Within ML-HSE06 on a learned potential's paths, Cr vacancy (V_{Cr}) diffusion in Cr2Ca2O7 (P-1, #2) (ion charge: 2, path: the easiest) is found to have a migration energy of 1.80 eV.

Within ML-HSE06 on a learned potential's paths, Hg_{i} migration in Hg5Sb3Pd2AuF12 (I4/mcm, #140) (ion charge: 2, path: the easiest) is found to have a migration energy of 0.31 eV.

Al_{i} migration in AlGaBeSiN4 (Pc, #7) (ion charge: 2, path: the easiest) was studied in ML-r²SCAN on a learned potential's paths, where its migration energy equals 1.10 eV.

Within ML-r²SCAN+U on a learned potential's paths, Fe vacancy (V_{Fe}) diffusion in Nb3Fe2CuO12 (P1, #1) (ion charge: 3, path: the easiest) is found to have a migration energy of 1.71 eV.

Within ML-r²SCAN on a learned potential's paths, Fe_{i} migration in Fe2Mg3Y2 (Cmmm, #65) (path: the easiest) is found to have a migration energy of 0.61 eV.

Within ML-r²SCAN on a learned potential's paths, P migration by the interstitial mechanism in Ac2ZrP2N6 (R-3m) (charge: 3, path: the easiest) is found to have a migration energy of 1.03 eV.

Within ML-HSE06 on a learned potential's paths, In vacancy (V_{In}) diffusion in AlInP2 (P-4m2, #115) (ion charge: 3, path: the easiest) is found to have a migration energy of 1.63 eV.

Within ML-r²SCAN+rVV10 on a learned potential's paths, Te vacancy (V_{Te}) diffusion in Ge5Bi2Te8 (P-3m1, #164) (path: the easiest) is found to have a migration energy of 1.21 eV.